Machine-learning estimates for materials that may not exist:

Calculations on non-crystalline 80.2SiO2–18.3GeO2–1.5Al2O3 (mol%) with ML-r2SCAN+rVV10 (remark: a learned potential made the glass) yield a Young's modulus of 64 GPa.

Calculations on RhBi/ZnO (10-10) with ML-r2SCAN with HSE06 band edges (remark: this method failed a lab check) yield an electron barrier height of 0.14 eV.